Rh, Ni at infinite dilution | ML-DFT (r2SCAN) | enthalpy of solution from the pure element: 0.16 eV
Li4P2S6 in P-3m1, trigonal, N(S) defect | ML-hybrid DFT (HSE06) (remark: further charges may be stable) | charge-state transition level (0/−) referenced to the VBM: 0.61 eV
Lu3Zr5S8 (lutetium zirconium sulfide) in R-3m, rhombohedral, (01-12) facet | ML-DFT (r2SCAN) | specific surface energy: 0.78 J m-2
Cs2In3HgGeTe13P3 in R-3, rhombohedral | ML-G0W0 with spin-orbit coupling | estimated band gap: 1.50 eV
a-Zn17.8Si12.6W6.7O63 | ML-r2SCAN+rVV10 (remark: a learned potential made the glass) | ρ: 4.61 g/cm3
Ti3In2Ga in Cmmm | ML-r2SCAN, quasi-harmonic to first order | r2SCAN-calculated average linear thermal expansivity at T = 300 K: 11.0 ppm/K
Si0.5625Ge0.3125Sn0.125/Sn0.09375Ge0.90625 interface, pseudomorphic on Si(001) | ML-HSE06 + SOC (remark: this method failed a lab check) | conduction band step from Si0.5625Ge0.3125Sn0.125 to Ge0.90625Sn0.09375: 0.20 eV
intermetallic AuCu4Zn5 in P4/mmm, tetragonal | ML-DFT (r2SCAN) | shear modulus μ: 34.8 GPa
paralstonite BaCa(CO3)2, N(O) defect | ML-r2SCAN with HSE06 band edges (remark: further charges may be stable) | charge-state transition level (0/−) referenced to the VBM: 2.80 eV
Li3CS3(110) in P21/c, monoclinic, from the bulk band edges | ML-r2SCAN+rVV10 | ionization energy: 5.61 eV
K2NiO2 in I4/mmm | ML-r2SCAN+U+rVV10 (remark: without LO-TO splitting) | highest optical phonon frequency at Γ: 835 cm⁻¹
Gd3AsO3 in C2/m | ML-DFT (r2SCAN) | ε_inf: 7.39
bcc Ca, Ta at infinite dilution | ML-DFT (r2SCAN) | enthalpy of solution from the pure element: 1.80 eV
Ni12As4SeS in Pm, monoclinic | ML-DFT (r2SCAN) | plasma frequency ω_p: 2.86 eV
Zr9Ti3AlSi8Pt3 in P1, triclinic | ML-DFT (r2SCAN) | E_form: -0.99 eV/atom
Nb3S4(11-20)/cubic HfO2(111) contact | ML-r2SCAN+rVV10 with HSE06 band edges (remark: this method failed a lab check) | Φ_Bn: 1.67 eV
a-GeAsSe (atomic ratio Ge:As:Se = 27:18:55) | ML-DFT (r2SCAN) (remark: a learned potential made the glass) | DC dielectric constant: 11.0
KTa0.5Sb0.5O3/Ba0.5Sr0.5TiO3 on LaAl0.25Sc0.75O3(001) | an ML model of a dielectric-dependent hybrid + SOC (remark: this method failed a lab check) | valence band step from Ba0.5Sr0.5TiO3 to KTa0.5Sb0.5O3: -0.76 eV
Be2ZnSn3As5P in I-4, tetragonal | ML-r2SCAN+rVV10 | mean κ_lat at 300 K with no phonon–isotope scattering (r2SCAN phonon BTE): 21.1 W/m-K
film of Sr2In2O5(100) on CaS(100) | ML-r2SCAN+rVV10 (remark: this method failed a lab check) | work of separation: 1.34 J m-2
intermetallic Nb3Co5(110) in Im-3m, cubic | ML-RPBE | H adsorption energy (RPBE): -0.67 eV
NaNbO3/LaY0.75Al0.25O3 interface, pseudomorphic on Ba0.5Pb0.5TiO3(001) | an ML model of a dielectric-dependent hybrid + SOC (remark: this method failed a lab check) | conduction band step from NaNbO3 to LaAl0.25Y0.75O3: 3.44 eV
Mn5Fe6Co4As3P2 in Fm-3m, cubic | ML-DFT (r2SCAN) | plasma frequency ω_p: 2.26 eV
CdS(000-1) contacted by TiN | ML-DFT (r2SCAN) | interfacial energy: 0.84 J m-2
Ca4Hf4Se9S3 in Pnma, orthorhombic, at 300 K | ML-DFT (r2SCAN) | monoisotopic lattice thermal conductivity: 1.25 W/m-K
MgSb2O2(PO4)2 in P1, triclinic | ML-DFT (r2SCAN) | static dielectric constant ε_0: 11.0
Cs3Ir2O6 (cesium iridium oxide) in R-3, rhombohedral | ML-DFT (r2SCAN) | E_form: -1.25 eV/atom
AlGaSb2(001) contacted by CoSi | ML-DFT (r2SCAN) | interfacial energy: 1.51 J m-2
Hf2Sc2Ni8H3 (hafnium scandium nickel hydride) in P-4m2, tetragonal | ML-DFT (PBEsol) | E_form: -0.51 eV/atom
SrNiGeN in P4/nmm, (112) surface | ML-DFT (r2SCAN) | work function Φ: 3.13 eV
a-SiSbTeSe (atomic ratio Si:Sb:Te:Se = 9:14:17:60) | ML-DFT (r2SCAN) (remark: a learned potential made the glass) | DC dielectric constant: 17.0
Sr2Hf17Co3Sb10 (strontium hafnium cobalt antimonide) in P-1, triclinic, (001) facet | ML-DFT (r2SCAN) | specific surface energy: 0.83 J m-2